Neural-network predictions (not simulated directly).

With ML-r²SCAN+rVV10, we obtain for bilayer SrHCl (remark: this method failed a lab check) a work of separation of 0.37 J/m².

With ML-r²SCAN+rVV10, we obtain for a two-layer GaGeSe slab (remark: this method failed a lab check) a work of separation of 0.25 J/m².

Calculations on a two-layer GeP2 slab with ML-r²SCAN+rVV10 (remark: this method failed a lab check) yield a work of separation of 0.30 J/m².

Calculations on a two-layer AlSe3 slab with ML-r²SCAN+rVV10 (remark: this method failed a lab check) yield a work of separation of 0.28 J/m².

Calculations on a two-layer V2AgS4 slab with ML-r²SCAN+rVV10 (remark: this method failed a lab check) yield a work of separation of 0.44 J/m².

With ML-r²SCAN+rVV10, we obtain for a two-layer ZnTeS3 slab (remark: this method failed a lab check) a work of separation of 0.36 J/m².

Calculations on a two-layer TiTaTe4 slab with ML-r²SCAN+rVV10 (remark: this method failed a lab check) yield a work of separation of 0.36 J/m².

Calculations on a two-layer TiScTe6 slab with ML-r²SCAN+rVV10 (remark: this method failed a lab check) yield a work of separation of 0.36 J/m².

With ML-r²SCAN+rVV10, we obtain for bilayer As2PO5(OLi) (remark: this method failed a lab check) a work of separation of 0.25 J/m².

With ML-r²SCAN+rVV10, we obtain for a two-layer NbOsS4 slab (remark: this method failed a lab check) a work of separation of 0.37 J/m².

With ML-r²SCAN+rVV10, we obtain for a two-layer CoI3 slab (remark: this method failed a lab check) a work of separation of 0.24 J/m².

Calculations on a two-layer TiNbTe4 slab with ML-r²SCAN+rVV10 (remark: this method failed a lab check) yield a work of separation of 0.37 J/m².